# Neural-network predictions for possibly hypothetical materials (not simulated directly)

## P2S7Zn2 (C2)
ML-r²SCAN results
largest shear thickness coupling k2: 0.5 %

## B4Ba7CsFeSe15 (P-1)
ML-r²SCAN results
magnon bandwidth: 5.4 meV

## Nd3Tm4AlNiS13 (P63)
ML-r2SCAN shifted to the HSE06 gap results
refractive index at 589 nm (across c): 2.58

## I-4 Cu2ZnGeTe4(100)/F-43m CdSe(111)A
ML-r2SCAN+rVV10 results
interface dipole: 0.04 eV